Estimated by a model fitted to DFT

| formula | functional | remark | ideal work of separation [J m-2] |
|---|---|---|---|
| Pt3Sn(111) on NbB(111) (CrB structure) | estimated r²SCAN+rVV10 | this method has passed no lab check, and failed one on pairs that react | 3.91 |
| LaCuOS(001) covered by BaPd(010) | estimated r²SCAN+rVV10 | this method failed a lab check: work of separation | 1.68 |
| Mo2N(101) covered by CuTe(001) | estimated r²SCAN+rVV10 | - | 2.08 |
| MgS(100) covered by VN(100) | estimated r²SCAN+rVV10 | this method failed a lab check: work of separation | 0.54 |
| VH2(111) covered by hexagonal C(0001) | estimated r²SCAN+rVV10 | - | 0.44 |
| InAs(100) covered by Te(10-10) | estimated r²SCAN+rVV10 | - | 0.73 |
| NdTe(100) covered by Ta3Al2C(100) | estimated r²SCAN+rVV10 | - | 1.98 |
| Pm-3m Ni3Si(111) on Pa-3 PdAs2(111) | estimated r²SCAN+rVV10 | - | 2.76 |